Neural-network predictions for possibly hypothetical materials.

We ran ML-r²SCAN on Pt10Pd3Ir3Co3Fe2 in F-43m and found that its colour CIELAB (L*) is 86.7.
We ran ML-r²SCAN on Ag2CaAs2 in I4/mmm and found that its colour CIELAB (L*) is 69.8.
When Hf3Ga8 in P-3m1 is calculated with ML-r²SCAN, the colour CIELAB (L*) is 80.8.
We ran ML-r²SCAN on V3Mg2La5 in R3m and found that its colour CIELAB (L*) is 83.7.
We ran ML-r²SCAN on Pu2PaNa3S6 in C2/m and found that its colour CIELAB (L*) is 46.4.
When Ga6ZrCa5 in Immm is calculated with ML-r²SCAN, the colour CIELAB (L*) is 81.2.
When Sn4Cu5Sc3Th2 in Immm is calculated with ML-r²SCAN, the colour CIELAB (L*) is 76.3.
We ran ML-r²SCAN on Au5La4Sr in P4/mmm and found that its colour CIELAB (L*) is 81.4.
We ran ML-r²SCAN+rVV10 on BiInCa2As in P2_1/m and found that its colour CIELAB (L*) is 72.0.
When SbHf2Co2 in I4/mmm is calculated with ML-r²SCAN, the colour CIELAB (L*) is 75.6.
When Co16CaBa7Sb16 in P4/nmm is calculated with ML-r²SCAN, the colour CIELAB (L*) is 70.1.
We ran ML-r²SCAN on PdRuBaGe2 in P4/nmm and found that its colour CIELAB (L*) is 76.9.
We ran ML-r²SCAN on Ni2MgGe3Zn4 in P-4m2 and found that its colour CIELAB (L*) is 75.7.
When Ce3Pd2Ge4 in C2/m is calculated with ML-r²SCAN, the colour CIELAB (L*) is 73.3.
When Cu6YO8Br in Fm-3m is calculated with ML-r²SCAN, the colour CIELAB (L*) is 59.1.
When CaBa5 in P4/mmm is calculated with ML-r²SCAN, the colour CIELAB (L*) is 80.9.
When TiPtAl in P-62c is calculated with ML-r²SCAN, the colour CIELAB (L*) is 80.4.
We ran ML-r²SCAN on RuZrSc in I4/mmm and found that its colour CIELAB (L*) is 77.2.
We ran ML-r²SCAN on Zr3Mn4Si4 in Immm and found that its colour CIELAB (L*) is 76.2.
We ran ML-r²SCAN on Pt3Hg7Zn3Ti6Mg2Sr3 in I-4m2 and found that its colour CIELAB (L*) is 78.1.
When In2Pt3NbZn2 in P3m1 is calculated with ML-r²SCAN, the colour CIELAB (L*) is 76.9.
We ran ML-r²SCAN on NiZn2Sc8GeC4 in P-3m1 and found that its colour CIELAB (L*) is 75.7.
When InGa2Sn6Au3 in Pnnm is calculated with ML-r²SCAN, the colour CIELAB (L*) is 88.7.
When YScIr4 in F-43m is calculated with ML-r²SCAN, the colour CIELAB (L*) is 86.9.